Neural-network predictions for known or invented materials

ML-DFT (r2SCAN) predicts that Ti4NbC3N2 in R3m, #160 has an incompressibility of 289 GPa.
ML-DFT (r2SCAN) gives RhCu7 in Fm-3m an incompressibility of 174 GPa.
ML-DFT (r2SCAN) gives Mn4SiB in P3m1 an incompressibility of 111 GPa.
ML-DFT (PBEsol) predicts that V3Ir2ZnC in I4/mcm, #140 has an incompressibility of 261 GPa.